1. orthorhombic CoV14Te2O23 (Pnma, #62): ML-r2SCAN+U and HSE06 electronic dielectric constant 6.90
2. marcasite-type NiSb2(010)/tetragonal FeGa3(101) interface: ML-r2SCAN+rVV10 with HSE06 band edges (remark: this method failed a lab check) ΦBn 0.41 eV
3. K15V3Si2O19 (Pna21), (110) surface, from the bulk band edges: ML-HSE06 ionization potential 4.55 eV
4. tetragonal Hg2GeSe4(001) covered by rhombohedral CdCl2(0001): ML-r2SCAN+rVV10 with HSE06 band edges VBO (CdCl2 − Hg2GeSe4) -3.16 eV
5. GaAsSb (75% Sb)/In0.4375Al0.1875Ga0.375As grown on InP(001): ML-HSE06 with spin–orbit coupling (remark: this method failed a lab check) VBO (GaAs0.25Sb0.75 − In0.4375Al0.1875Ga0.375As) 0.72 eV
6. tetragonal Au2Pt2Li11 (P4/mmm, #123): ML-r2SCAN predicted bandgap energy 0.00 eV
7. cubic strontium aluminum niobate (Sr2AlNbO6) (Fm-3m, #225), H at an interstitial site: an ML model of the study of a defect (r2SCAN, against HSE06's band edges, with one trapped carrier's self-interaction removed) (remark: further charges may be stable) defect formation enthalpy at mid-gap EF under the growth conditions most favourable to the defect 1.13 eV
8. non-crystalline Ga-In-Sn-O (cation ratio Ga:In:Sn = 39:36:25): ML-r2SCAN+rVV10 (remark: a learned potential made the glass) material density 6.27 g cm⁻³
9. single-layer BiOCl/W(100) interface: ML-r2SCAN+rVV10 with HSE06 band edges (remark: this method failed a lab check) ΦBn -0.59 eV
10. β-Al0.75In0.5Ga0.75O3/β-(Al0.125Ga0.875)2O3 grown on β-Al0.75In0.25GaO3(−201): an ML model of a dielectric-dependent hybrid with spin–orbit coupling (remark: this method failed a lab check) VBO (β-Al0.75In0.5Ga0.75O3 − β-Al0.25Ga1.75O3) 0.32 eV
11. LiYF4(112) (scheelite type)/Mo(110) interface: ML-r2SCAN+rVV10 with HSE06 band edges ΦBn 3.74 eV
12. Rh2Si/GaP(110): ML-r2SCAN specific interfacial energy 0.79 J m⁻²
13. trigonal In12Ra5N18 (P-31m, #162): ML-r2SCAN shear modulus μ 42.6 GPa
14. MoSi-terminated Mo3Si(001) (A15 type)/Ru(0001) interface: ML-r2SCAN+rVV10 (remark: this method failed a lab check) interface separation energy 4.69 J m⁻²
15. tetragonal CuInS2(101) covered by hexagonal K3P(10-10): ML-r2SCAN+rVV10 with HSE06 band edges VBO (K3P − CuInS2) 0.76 eV
16. rhombohedral MnCoO3 (10-10) (R-3, #148), from the bulk band edges: ML-HSE06 ionization potential 6.81 eV
17. BaFe2F8 (C2): ML-r2SCAN+U (remark: without LO-TO splitting) highest phonon wavenumber at q = 0 (without LO–TO splitting) 588 cm^-1
18. Ti2Cu3/GaAs(001): ML-r2SCAN specific interfacial energy -0.16 J m⁻²
19. rhombohedral antimony (Sb) (R-3m, #166), dilute Pd impurity: ML-r2SCAN+rVV10 ΔH_sol (elemental solute reference) 0.13 eV
20. ThScSi (P4/nmm): ML-r2SCAN bulk modulus B 82 GPa
21. M'-GdTaO4(001) covered by cubic AlAs(110): ML-r2SCAN+rVV10 with HSE06 band edges (remark: 4f levels left out) VBO (AlAs − GdTaO4) 3.66 eV
22. amorphous Ge32Te29S39: ML-r2SCAN+rVV10 (remark: a learned potential made the glass) material density 4.01 g cm⁻³
23. monoclinic Rb6I5Br (C2/m, #12): ML-r2SCAN+rVV10 predicted bandgap energy 4.44 eV
24. BaTiO3/Ba0.5Ca0.5Zr0.25Hf0.75O3 on PrScO3(001): an ML model of a dielectric-dependent hybrid with spin–orbit coupling (remark: this method failed a lab check) VBO (BaTiO3 − Ba0.5Ca0.5Zr0.25Hf0.75O3) 0.88 eV